# Machine-learning estimates for real and hypothetical materials (not simulated directly)

With ML-HSE06 on a learned potential's paths, we obtain for K hopping between interstitial positions in ZnK2SiTeSe3 (Cm, #8) (ion charge: 1, path: the easiest) a migration barrier Em of 0.13 eV.

With ML-DFT (r2SCAN), we obtain for a (001) slab of titanium lanthanum gold hydride TiLaAuH3 (Fmmm, #69) a workfunction of 3.36 eV.

With ML-r2SCAN and HSE06, we obtain for LiEu2(CN2)I3 (Fd-3m) a static dielectric constant κ of 11.6.

With ML-DFT (r2SCAN), we obtain for the lutetium hafnium vanadium nitride LuHf5VN6 (C2/m, #12) a shear modulus G of 163 GPa.

With ML-DFT (r2SCAN), we obtain for amorphous Ga90La10 oxide (remark: a learned potential made the glass) an energy of formation per atom of -2.39 eV/atom.

With ML-DFT-PBEsol, we obtain for the cerium iron germanide CeFeGe2 (P-1, #2) an electrical resistivity at 300 K of 135 uOhm cm.

With ML-DFT (r2SCAN), we obtain for germanium(100) with a zirconium trialuminide overlayer a specific interfacial energy of 0.96 J/m2.

With ML-r2SCAN with HSE06 band edges, we obtain for an I-on-Te substitution (ITe) in thallium indium gallium telluride Tl2In2Ga2Te9 (P-4, #81) (remark: further charges may be stable) an ε(0/+) − Ev of 1.16 eV.